# Learned estimates of DFT results for real and hypothetical materials

We ran ML-r2SCAN+rVV10 on Cmcm V2B3(010) on Fm-3m Cu(100) and found that its shortest distance across the interface is 2.30 Å. We ran ML-r2SCAN+rVV10 on F-43m ZnSe (110) deposited on I4/mmm NbPd3 (112) and found that its shortest distance across the interface is 2.44 Å. When I-42d AgInS2(110) on Pnma Cs2S(100) is calculated with ML-r2SCAN+rVV10, the shortest distance across the interface is 2.41 Å. We ran ML-r2SCAN+rVV10 on Pnma SrRuO3 (010) deposited on Pna2_1 ZnCl2 (110) and found that its shortest distance across the interface is 1.97 Å. We ran ML-r2SCAN+rVV10 on P3121 Te(10-10) on P-3m1 La2O2S(0001), fit 2 and found that its shortest distance across the interface is 2.81 Å. We ran ML-r2SCAN+rVV10 on Fm-3m NaF (100) deposited on P6_3/mmc GaSe (0001) and found that its shortest distance across the interface is 3.22 Å. We ran ML-r2SCAN+rVV10 on Fm-3m Au(100) on C2/m AlWO4(20-1) and found that its shortest distance across the interface is 2.30 Å. We ran ML-r2SCAN+rVV10 on P4/mmm TiAl (110) deposited on F-43m ZnTe (100) and found that its shortest distance across the interface is 2.59 Å.